Within ML-hybrid DFT (HSE06), triclinic H$_{24}$Ir$_2$Mo$_4$N$_6$O$_{14}$Si$_{30}$ (P$\bar{1}$, triclinic) is found to have a predicted band gap E$_g$ of 2.18 eV.
Within ML-hybrid DFT (HSE06), monoclinic Cr$_2$O$_{11}$Se$_4$ (P2$_1$/c, monoclinic) is found to have a predicted band gap E$_g$ of 4.18 eV.
Within ML-hybrid DFT (HSE06), orthorhombic BrH$_7$Te$_2$Ti$_5$ (P2$_1$2$_1$2$_1$, orthorhombic) is found to have a predicted band gap E$_g$ of 0.42 eV.
Within ML-G0W0 with spin-orbit coupling, monoclinic Cd$_6$Cu$_3$Ga$_4$LiS$_{14}$ (C2, monoclinic) is found to have a predicted band gap E$_g$ of 1.71 eV.
Within ML-hybrid DFT (HSE06), monoclinic ordered Am$_2$Zr$_{1.5}$Ti$_{0.5}$O$_7$ (C2/m, monoclinic) is found to have a predicted band gap E$_g$ of 2.44 eV.
Within ML-hybrid DFT (HSE06), ZnLuAlAs2Se (Pmn21) is found to have a predicted band gap E$_g$ of 1.49 eV.
Within ML-hybrid DFT (HSE06), monoclinic O$_8$PTaTi$_2$ (P2$_1$, monoclinic) is found to have a predicted band gap E$_g$ of 1.98 eV.
SrPtF6 (C2/m) was studied in ML-hybrid DFT (HSE06), where its predicted band gap E$_g$ equals 4.71 eV.
rhombohedral HO$_6$RbTa$_2$ (R$\bar{3}$, rhombohedral) was studied in ML-G0W0 with spin-orbit coupling, where its predicted band gap E$_g$ equals 5.82 eV.
Within ML-hybrid DFT (HSE06), LaNd3Ag4Cl16 (P-4) (remark: 4f levels left out) is found to have a predicted band gap E$_g$ of 4.68 eV.
Within ML-DD-r2SCANH with spin-orbit coupling, Zn2As2Se6 (R-3) is found to have a predicted band gap E$_g$ of 1.76 eV.
Within ML-DD-r2SCANH with spin-orbit coupling, monoclinic CeP$_2$S$_2$Se$_6$SmTl$_2$ (Cm, monoclinic) (remark: 4f levels left out) is found to have a predicted band gap E$_g$ of 2.37 eV.
Within ML-hybrid DFT (HSE06), orthorhombic Cs$_2$Pd$_2$Sn (Fdd2, orthorhombic) is found to have a predicted band gap E$_g$ of 0.04 eV.
Within ML-hybrid DFT (HSE06), C15H18O2S (P21) is found to have a predicted band gap E$_g$ of 4.57 eV.
Within ML-HSE06 with spin-orbit coupling, orthorhombic AuBaTe$_3$Zr (Cmcm, orthorhombic) is found to have a predicted band gap E$_g$ of 0.00 eV.
Within ML-hybrid DFT (HSE06), Sr3GeRuPbSe5 (Pna21) is found to have a predicted band gap E$_g$ of 1.52 eV.
monoclinic BiK$_2$NpS$_4$ (P2/m, monoclinic) was studied in ML-hybrid DFT (HSE06), where its predicted band gap E$_g$ equals 1.78 eV.
Within ML-hybrid DFT (HSE06), cubic AsBa$_2$NdO$_6$ (Fm$\bar{3}$m, cubic) (remark: 4f levels left out) is found to have a predicted band gap E$_g$ of 5.46 eV.
Within ML-hybrid DFT (HSE06), cubic RaSe$_5$Si$_2$ (Fd$\bar{3}$m, cubic) is found to have a predicted band gap E$_g$ of 3.00 eV.
monoclinic Au$_3$C$_9$Li$_6$O$_2$S$_2$ (P2$_1$/c, monoclinic) was studied in ML-hybrid DFT (HSE06), where its predicted band gap E$_g$ equals 0.05 eV.
orthorhombic O$_{11}$P$_4$Sn (Cmce, orthorhombic) was studied in ML-hybrid DFT (HSE06), where its predicted band gap E$_g$ equals 5.85 eV.
tetragonal Cu$_2$GeSe$_4$ (I$\bar{4}$2m, tetragonal) was studied in ML-hybrid DFT (HSE06), where its predicted band gap E$_g$ equals 0.00 eV.
trigonal CaCl$_6$CsY (P312, trigonal) was studied in ML-hybrid DFT (HSE06), where its predicted band gap E$_g$ equals 6.75 eV.
Within ML-hybrid DFT (HSE06), orthorhombic EuNaS$_4$Ti (Pbcm, orthorhombic) is found to have a predicted band gap E$_g$ of 0.72 eV.
monoclinic Rb$_2$SbTl (P2$_1$/m, monoclinic) was studied in ML-hybrid DFT (HSE06), where its predicted band gap E$_g$ equals 0.86 eV.
Within ML-hybrid DFT (HSE06), orthorhombic F$_{14}$KrMg$_2$Ti$_2$ (Pmc2$_1$, orthorhombic) is found to have a predicted band gap E$_g$ of 5.07 eV.
Within ML-QSGW, monoclinic Hf$_3$O$_{28}$Sc$_6$Te$_5$ (C2/m, monoclinic) is found to have a predicted band gap E$_g$ of 5.44 eV.
rhombohedral BNaSe$_2$ (R$\bar{3}$c, rhombohedral) was studied in ML-hybrid DFT (HSE06), where its predicted band gap E$_g$ equals 2.85 eV.
tetragonal AsBaPRu$_2$ (I4mm, tetragonal) was studied in ML-hybrid DFT (HSE06), where its predicted band gap E$_g$ equals 0.00 eV.
Within ML-hybrid DFT (HSE06), AuSbF2 (P1) is found to have a predicted band gap E$_g$ of 0.21 eV.
monoclinic Ce$_2$Ge$_7$O$_{32}$Ti$_7$ (C2/m, monoclinic) was studied in ML-GW (G0W0@r2SCAN), where its predicted band gap E$_g$ equals 3.59 eV.
NaPd2V3O10 (R-3) was studied in ML-hybrid DFT (HSE06), where its predicted band gap E$_g$ equals 2.67 eV.